ML estimates for possibly hypothetical materials (not calculations)

| crystal | space group | system | functional | remark | result |
|---|---|---|---|---|---|
| Al2Ba2O5 | Ima2 | V_O[0], O-rich | ML-r²SCAN | - | ΔEf 5.79 eV |
| Cd0.125Zn0.875Se/Si heterostructure, pseudomorphic on Ge(110) | - | - | ML-HSE06 with spin–orbit coupling | this method failed a lab check | hole barrier from Zn0.875Cd0.125Se into Si -0.84 eV |